Values estimated by a neural network for materials that may not exist:

SrY6Sc2Al13Ru [Cmcm] was studied in ML-DFT (r2SCAN), where its B equals 75 GPa.

AgCo5S8 [F-43m] was studied in ML-DFT (r2SCAN), where its B equals 111 GPa.

Within ML-r2SCAN+rVV10, ZrSn2F8 [Ima2] is found to have a B of 29 GPa.

Rh2IrIn4 [R-3m] was studied in ML-DFT (r2SCAN), where its B equals 140 GPa.

Within ML-DFT (r2SCAN), ScMnP [P-62m] is found to have a B of 109 GPa.

Si4AgSbAs2 [P2/m] was studied in ML-r2SCAN+rVV10, where its B equals 68 GPa.

Within ML-DFT (r2SCAN), AuSO4 [Pca2_1] is found to have a B of 23 GPa.

Within ML-DFT (r2SCAN), NiAgZn4 [C2/m] is found to have a B of 118 GPa.

Hf4SnSiC2 [P-6m2] was studied in ML-DFT (r2SCAN), where its B equals 159 GPa.

ErTi2InC [P4/mmm] was studied in ML-DFT (r2SCAN), where its B equals 124 GPa.

ZrNI [Pmmn] was studied in ML-r2SCAN+rVV10, where its B equals 29 GPa.

YGaAg3B [P6_3/mmc] was studied in ML-DFT (r2SCAN), where its B equals 98 GPa.

Within ML-DFT (r2SCAN), YTiNi8Nb2 [P6/mmm] is found to have a B of 186 GPa.

LiGe3N4 [Imm2] was studied in ML-r2SCAN+rVV10, where its B equals 113 GPa.

Within ML-DFT (r2SCAN), Ho7LuTe4O8 [I4_1/acd] is found to have a B of 81 GPa.

Within ML-r2SCAN+rVV10, CeV3Se4O4 [P-6m2] is found to have a B of 54 GPa.